Estimates, from a fitted model

Columns: ML-estimated bulk modulus [GPa]; ML-estimated total thermal conductivity [W/m·K]
Fe0.85Mg1.15SiO4 144, 3.6
Ce4ErSbO10 138, 1.8
PN 59, 48
Zn10FeCo18B8 206, 19
Ni2SeO3F2 81, 3.3
Zr3Se4 [C2/m, No. 12] 74, 5.8
Ta0.67BW0.33 327, 45
Li10Co4O9 79, 3.8
H3Fe 107, 17
Ho4.56RhMg0.44 57, 0.77
H2Se 7.9, 4.2
DyAs5O14 [C2/c, No. 15] 67, 3.2
CrCdPSe5 41.6, 1.3
Ba0.2La0.8FeO2.833 156, 3.7
P2CS 14.0, 10
Sn(Mo3Se4)2 59, 1.4
Nb2Ti4Cl10O 36.2, 1.5
CaHoSe2F 61, 2.2
MnRh2S4 105, 5.2
La6N5 99, 7.0
Ga0.2Al0.6Co6.32W0.88 210, 18
MgMnSi5 109, 5.9
Li0.16Co0.84O 163, 5.4
BaCa(GeO3)2 80, 2.3